Re(0001) on Sr-ended SrSnO3(010) (orthorhombic perovskite structure) | ML-r2SCAN+rVV10 with HSE06 band edges | electron barrier: 0.14 eV
(011) Na4TiTeSe3 surface [Pnma] | ML-r2SCAN+rVV10 | surface energy: 0.33 J/m²
R-3m Ba3V2O8(01-12) on P3121 Te(10-10) | ML-r2SCAN+rVV10 with HSE06 band edges | valence offset (film less substrate): -2.68 eV
amorphous Ge–As–S (45 at.% Ge, 24 at.% As and 31 at.% S) | an ML model of a learned potential | density: 4.08 g/cm³